Estimates for ideal, clean interfaces

Crystal & Method & Remark & Work of separation W$_{sep}$ [J m-2] \\
\hline
P63/mmc Cd(10-10) on Fm-3m LaTe(100) & surrogate r2SCAN+rVV10 & - & 1.03 \\
I4/mmm SrGa4(112) on Fm-3m KCl(100) & surrogate r2SCAN+rVV10 & this method failed a lab check: work of separation & 0.4 \\
P63/mmc Sr(10-10) on Fm-3m SrF2(111) & surrogate r2SCAN+rVV10 & this method failed a lab check: work of separation & 0.5 \\
cubic LuNiSb (100) with a cubic cadmium selenide (100) overlayer & surrogate r2SCAN+rVV10 & - & 1.82 \\
I4/mmm TiAl3(001) on Pm-3m NdZn(100) & surrogate r2SCAN+rVV10 & - & 2.95 \\
hexagonal gallium(II) sulfide (0001) with an orthorhombic ditungsten carbide (101) overlayer & surrogate r2SCAN+rVV10 & this method failed a lab check: work of separation & 1.18 \\
cerium (001) on a Ca-ended calcium stannate (010) substrate & surrogate r2SCAN+rVV10 & this method failed a lab check: a work of adhesion's change between two substrates & 1.65 \\
tetragonal yttrium disilicide (101) with a cubic SrHg (100) overlayer & surrogate r2SCAN+rVV10 & - & 1.79 \\
Pm-3m MgAg(110) on P-62m TaN(10-10) & surrogate r2SCAN+rVV10 & - & 2.71 \\
antifluorite potassium sulfide (110) with an orthorhombic Pt$_3$Ge$_2$ (100) overlayer & surrogate r2SCAN+rVV10 & this method failed a lab check: work of separation & 1.19 \\
rhombohedral Ge$_4$As$_2$Te$_7$ (0001) with an orthorhombic copper germanium telluride (101) overlayer & surrogate r2SCAN+rVV10 & this method failed a lab check: work of separation & 0.49 \\
I4/mmm WSi2(001) on P6/mmm ThNi2(0001) & surrogate r2SCAN+rVV10 & - & 4.6 \\